{"compound": "CsY2Zr3N6", "space_group": "#164", "method": "ML-r2SCAN+rVV10", "bulk modulus [GPa]": 160}
{"compound": "NaLiY2Cl8", "space_group": "#65", "method": "ML-r2SCAN+rVV10", "bulk modulus [GPa]": 24.1}
{"compound": "IrAu3", "space_group": "#221", "method": "ML-DFT (r2SCAN)", "bulk modulus [GPa]": 195}
{"compound": "Hf3NiGa3Ge2", "space_group": "#189", "method": "ML-DFT (r2SCAN)", "bulk modulus [GPa]": 135}